Machine-learning estimates, not calculations

compound & symmetry & system & method & remark & result \\
\hline
monoclinic HfO2 & P2_1/c & complex of Nb at the Hf position and Be at the Hf position & ML-predicted HSE06 & - & binding energy of the complex ((Be(Hf)-Nb(Hf))^{2+} from Be(Hf)^{+} + Nb(Hf)^{+}, > 0 is attractive) 0.17 eV \\
theta-Al2O3 & - & complex of Ga at the O position and C at the O position & ML-HSE06 & shallow levels aren't counted & (7+/5+) thermodynamic transition level above the valence band edge 0.17 eV \\
ZrO2 & P42/nmc & W migration by the interstitial mechanism, tetragonal, charge +3 & surrogate HSE06 & - & migration barrier 2.65 eV \\
zinc-blende SiC & - & complex of a Co interstitial defect and Cl at the Si position & estimated HSE06 & - & binding energy of the complex ((Cl(Si)-Co(i))^{0} from Cl(Si)^{-} + Co(i)^{+}, > 0 is attractive) 1.89 eV \\